Estimated by a model fitted to DFT

crystal & theory & remark & interfacial work of separation [J/m2] \\
\hline
film of I4/m Nb5Te4(110) on I4/mcm Hf2Ge(211) & surrogate r2SCAN+rVV10 & - & 1.67 \\
film of Fm-3m Cs2SnCl6(100) on P4/nmm WO3(001) & surrogate r2SCAN+rVV10 & - & 0.16 \\
film of Fm-3m NdSb(100) on P6_3/mmc AlTi4N3(0001) & surrogate r2SCAN+rVV10 & - & 2.37 \\
R-3 Pd20Te7(11-20) on P-62m TaN(10-10) & surrogate r2SCAN+rVV10 & - & 3.2 \\
film of Pm-3m ZrIr3(110) on P-6m2 MoC(11-20) & surrogate r2SCAN+rVV10 & - & 5.2 \\
film of Fm-3m CaSe(100) on R-3m Ba2PCl(10-14) & surrogate r2SCAN+rVV10 & - & 0.5 \\
Pm-3m BaNbO3(100) on I41/amd HfSiO4(110) & surrogate r2SCAN+rVV10 & this method failed a lab check: work of separation & 1.14 \\
P42/mnm V8N(100) on Fd-3m YIr2(110) & surrogate r2SCAN+rVV10 & - & 5.19 \\
film of Cmcm CaAg(010) on P6/mmm ZrB2(10-11) & surrogate r2SCAN+rVV10 & - & 1.78 \\
film of P6_3/mmc Ru(0001) on Pm-3m ScPd3(110) & surrogate r2SCAN+rVV10 & - & 3.69 \\
film of F-43m YPtSb(100) on Fm-3m SrTe(100) & surrogate r2SCAN+rVV10 & - & 1.25 \\
Pb(111) on TiO2(001) (anatase structure) & surrogate r2SCAN+rVV10 & this method failed a lab check: a work of adhesion's change between two substrates & 0.54 \\
film of P6_3/mmc C(0001) on P4/mmm TiAlN2(001) [rock salt (100)] & surrogate r2SCAN+rVV10 & - & 0.71 \\
film of P-3m1 Ta2C(01-11) on P-6m2 TaN(10-11) & surrogate r2SCAN+rVV10 & - & 3.96 \\
P63/mmc Pm(0001) on P63/mmc Ta2GaC(0001) & surrogate r2SCAN+rVV10 & - & 3.44 \\
film of P-6m2 ZrTe(11-20) on Cmcm TaB(010) & surrogate r2SCAN+rVV10 & - & 3.15 \\
NiAl(110) on CaF2(110) (fluorite structure) & surrogate r2SCAN+rVV10 & this method failed a lab check: a work of adhesion's change between two substrates & 0.69 \\
film of P4/mbm Nb3Si2(100) on P2_13 PtAl(100) & surrogate r2SCAN+rVV10 & - & 3.32 \\
film of Pnma LaScO3(001) on Fm-3m NaCl(110) & surrogate r2SCAN+rVV10 & - & 0.91 \\
P63/mmc PdTe(10-10) on Ibam SiS2(010) & surrogate r2SCAN+rVV10 & this method failed a lab check: work of separation & 0.17 \\
Be(0001) in contact with B-terminated HfB2(0001) (aluminium diboride structure) & surrogate r2SCAN+rVV10 & this method has passed no lab check, and failed one on pairs that react & 3.88 \\
P-6m2 MoC(10-10) on P42/mnm ZnF2(100) & surrogate r2SCAN+rVV10 & this method failed a lab check: work of separation & 0.52 \\
TiAl(101) on LaScO3(100) (orthorhombic perovskite structure) & surrogate r2SCAN+rVV10 & this method failed a lab check: a work of adhesion's change between two substrates & 1.78 \\
film of Im-3m K(111) on Fm-3m KF(100) & surrogate r2SCAN+rVV10 & this method failed a lab check: work of separation & 0.16 \\
Pa-3 CuS2(110) on Immm Nb3B4(001) & surrogate r2SCAN+rVV10 & - & 3.76 \\
film of I4/mcm CuAl2(110) on Pnnm FeSe2(001) & surrogate r2SCAN+rVV10 & this method failed a lab check: work of separation & 1.91 \\
film of F-43m BN(100) on I4/mmm Ca2ZnN2(001) & surrogate r2SCAN+rVV10 & - & 4.99 \\
film of Pm-3n V3Si(100) on Pa-3 MgSe2(100) & surrogate r2SCAN+rVV10 & this method failed a lab check: work of separation & 3.28 \\
TiAl(101) in contact with BaWO4(101) (scheelite structure) & surrogate r2SCAN+rVV10 & this method failed a lab check: a work of adhesion's change between two substrates & 0.66 \\
film of P4/nmm LaSF(001) on R-3m NaLuS2(0001) & surrogate r2SCAN+rVV10 & - & 0.34 \\
film of I4/mcm Ta2Si(101) on Fm-3m Au(110) & surrogate r2SCAN+rVV10 & - & 3.36 \\
film of Fm-3m Co2FeAl(110) on Fd-3m CoCr2O4(110) & surrogate r2SCAN+rVV10 & this method failed a lab check: work of separation & 1.89 \\